Machine-learning estimates, not calculations

cubic YB6 (110) on top of trigonal BaZnO2 (10-12) by ML-estimated r2SCAN+rVV10 (remark: this method failed a lab check: work of separation) => separation work 2.13 J/m2
P63/mmc Ru(0001) on R-3m Sb(0001) by ML-estimated r2SCAN+rVV10 => separation work 1.93 J/m2
hexagonal Hf (0001) on top of Mn5Si3-type Y5Si3 (0001) by ML-estimated r2SCAN+rVV10 => separation work 3.02 J/m2
Fm-3m Pd(110) on Cmce KO(110) by ML-estimated r2SCAN+rVV10 (remark: this method failed a lab check: work of separation) => separation work 1.21 J/m2
cubic BAs (110) on top of tetragonal FeF2 (001) by ML-estimated r2SCAN+rVV10 => separation work 0.91 J/m2
hexagonal WS2 (0001) on top of α-Mg3Sb2 (0001) by ML-estimated r2SCAN+rVV10 => separation work 0.48 J/m2
hcp Os (10-10) on top of orthorhombic W2C (101) by ML-estimated r2SCAN+rVV10 => separation work 5.24 J/m2
Na (110)/ZrO2 (110) (polar orthorhombic hafnia type) stack by ML-estimated r2SCAN+rVV10 (remark: this method failed a lab check: a work of adhesion's change between two substrates) => ideal work of separation (W_sep) 0.78 J/m2
Fm-3m LaH2(111) on Pm-3m KZnF3(100) by ML-estimated r2SCAN+rVV10 (remark: this method failed a lab check: work of separation) => separation work 1.03 J/m2
fluorite-type PtIn2 (111) on top of rhombohedral CaSnF6 (11-20) by ML-estimated r2SCAN+rVV10 (remark: this method failed a lab check: work of separation) => separation work 0.5 J/m2
orthorhombic Y3Ge4 (001) on top of tetragonal Sn (100) by ML-estimated r2SCAN+rVV10 => separation work 1.39 J/m2
hexagonal Be (10-11) on top of tetragonal Cu2ZnSiTe4 (110) by ML-estimated r2SCAN+rVV10 (remark: this method failed a lab check: work of separation) => separation work 1.06 J/m2